Surrogate-model predictions

Crystal & Method & Remark & Work of separation [J/m²] \\
\hline
I4/mcm Mo$_{5}$Ge$_{3}$(110)/P6$_{3}$/mmc V$_{2}$AlC(0001) interface & surrogate r2SCAN+rVV10 & - & 4.8 \\
Fm-3m Pd(111)/Fm-3m Ag(110) interface & surrogate r2SCAN+rVV10 & - & 2.8 \\
Pna21 MgSiN2(010) on Fm-3m Rb2SnCl6(100) & surrogate r2SCAN+rVV10 & - & 0.4 \\
Fm-3m SnF$_{3}$(100)/Fm-3m CaTe(100) interface & surrogate r2SCAN+rVV10 & - & 0.6 \\
Fd-3m LuRh2(110) on Cmc21 WP2(021) & surrogate r2SCAN+rVV10 & - & 4 \\
Pd(111) on Nb$_{2}$C(0001) & surrogate r2SCAN+rVV10 & this method has passed no lab check, and failed one on pairs that react & 5.4 \\
Im-3m Nb(110)/R-3m CuInO$_{2}$(01-12) interface & surrogate r2SCAN+rVV10 & this method failed a lab check: work of separation & 2.6 \\
I-42d MgSiAs2(100) on P-3m1 MgBe2N2(0001) & surrogate r2SCAN+rVV10 & - & 0.8 \\
Fm-3m Al(100)/Cmcm Pd$_{3}$Te$_{2}$(010) interface & surrogate r2SCAN+rVV10 & - & 2.6 \\
Cmcm ScGe(010)/Fm-3m Cu(100) interface & surrogate r2SCAN+rVV10 & - & 2.3 \\
R-3m SnSb2Te4(0001) on R-3 ZnTiO3(0001) & surrogate r2SCAN+rVV10 & - & 0.4 \\
P-31m Ta$_{2}$N(0001)/F-43m NbRuSb(110) interface & surrogate r2SCAN+rVV10 & this method failed a lab check: work of separation & 4.2 \\
Pm-3m NbRh$_{3}$(111)/Pm-3m Cu$_{3}$Au(111) interface & surrogate r2SCAN+rVV10 & - & 4.2 \\
P6/mmm TaB$_{2}$(10-11)/P4$_{2}$/mnm TaO$_{2}$(110) interface & surrogate r2SCAN+rVV10 & - & 1.4 \\
Tl(0001) on V2C(111) (ζ-Fe2N structure) & surrogate r2SCAN+rVV10 & this method has passed no lab check, and failed one on pairs that react & 1.9 \\
P6$_{3}$/mcm Hf$_{5}$Si$_{3}$(10-10)/Cc Ga$_{2}$Se$_{3}$(010) interface & surrogate r2SCAN+rVV10 & this method failed a lab check: work of separation & 2.5 \\
Fd-3m LiGa(110)/I-42d ZnSnSb$_{2}$(110) interface & surrogate r2SCAN+rVV10 & this method failed a lab check: work of separation & 1.5 \\
C2/m TaSb$_{2}$(20-1)/P2$_{1}$/m HfSe$_{3}$(001) interface & surrogate r2SCAN+rVV10 & this method failed a lab check: work of separation & 0.4 \\
Pm-3m ScPt(110)/Fdd2 Y$_{3}$Ge$_{5}$(001) interface & surrogate r2SCAN+rVV10 & - & 2.2 \\
Pbcn Mo$_{2}$C(111)/Fm-3m CdO(100) interface & surrogate r2SCAN+rVV10 & this method failed a lab check: work of separation & 2.5 \\
Fm-3m YP(100)/P6$_{3}$/mmc Pt$_{2}$Si$_{3}$(0001) interface & surrogate r2SCAN+rVV10 & - & 1.8 \\
Pm-3m NdCd(111) on P-3m1 HfS2(0001) & surrogate r2SCAN+rVV10 & this method failed a lab check: work of separation & 1.6 \\
Fd-3m MgIn2S4(100) on Fm-3m KH(100) & surrogate r2SCAN+rVV10 & - & 0.4 \\
C2/m Ni$_{3}$Sn$_{4}$(001)/I4/mcm Mo$_{2}$B(001) interface & surrogate r2SCAN+rVV10 & - & 3.9 \\